Estimates, from a fitted model

# ML-estimated lattice constant a [Å]; ML-estimated formation enthalpy [eV/at.]
BeTe2 [I4/mcm]: 7.28 -0.30
Ce6Ni6Zr17 [I-43m]: 10.26 -0.25
Sr3Ta2Mg0.43Ni0.57O9 [P-3m1]: 5.368 -3.17
Ni0.78Mn2.22Sn [Fm-3m]: 6.49 -0.16
LaGeBS5 [P31]: 9.28 -1.17
Rh15Cr2S15 [Pm-3m]: 7.81 -0.49
Nb2N0.9O0.1 [P-31m]: 5.653 -0.93
Pr3ScO [Pm-3m]: 4.830 -1.30
K0.05Eu0.95Mn2As2 [P-3m1]: 4.224 -0.83
CoAl0.05Ga0.95TeO6 [P42nm]: 4.411 -1.55
FeTe0.93S0.07 [P4/nmm]: 3.905 -0.16
CsH6Fe3Se2O14 [R-3m]: 6.44 -1.28
SbRu2Pb2 [I4/mmm]: 4.960 0.03
Mg5ZrFe14HO28 [P-3m1]: 6.43 -2.09
PbTiO2.95F0.05 [P4mm]: 3.826 -2.52
ZrPd2Mg [Fm-3m]: 6.48 -0.72